Surrogate-model predictions

At the estimated r2SCAN+rVV10 level, P63/mmc Pt2Si3(0001) on P63/mmc AlTi4N3(0001) shows an ideal work of separation of 4.5 J/m2. At the estimated r2SCAN+rVV10 level, tetragonal bismuth oxyiodide (001) on cubic sodium sulfide (111) shows an ideal work of separation of 0.2 J/m2. At the estimated r2SCAN+rVV10 level, P63/mmc Ti(10-10) on C2/m Sc2Si2O7(110) (remark: this method failed a lab check: work of separation) shows an ideal work of separation of 1.9 J/m2. According to estimated r2SCAN+rVV10, P4/nmm HfSiS(001) on Pm-3m CoGa(110) has an ideal work of separation of 0.9 J/m2. At the estimated r2SCAN+rVV10 level, D03 LaMg3(110) on monoclinic Hf2Te(001) shows an ideal work of separation of 1.4 J/m2. At the estimated r2SCAN+rVV10 level, tantalum nitride (10-11) [P-62m] on tetragonal silver aluminum selenide (110) (remark: this method failed a lab check: work of separation) shows an ideal work of separation of 1.7 J/m2. According to estimated r2SCAN+rVV10, bcc sodium(110) on fcc silver(100) has an ideal work of separation of 1.2 J/m2. According to estimated r2SCAN+rVV10, P6/mmm ZrB2(11-20) on P4/nmm BaHI(001) (remark: this method failed a lab check: work of separation) has an ideal work of separation of 0.5 J/m2. According to estimated r2SCAN+rVV10, tetragonal cobalt distannide (100) on fcc nickel(100) has an ideal work of separation of 2.6 J/m2. According to estimated r2SCAN+rVV10, fcc palladium(111) on tetragonal magnesium hydride (100) (remark: this method failed a lab check: work of separation) has an ideal work of separation of 2.7 J/m2. According to estimated r2SCAN+rVV10, fcc thorium(111) on α-ThSiO4(100) (remark: this method failed a lab check: work of separation) has an ideal work of separation of 1.5 J/m2. At the estimated r2SCAN+rVV10 level, P42/mcm AgTaF6(001) on R-3m MgCN2(01-12) shows an ideal work of separation of 0.7 J/m2.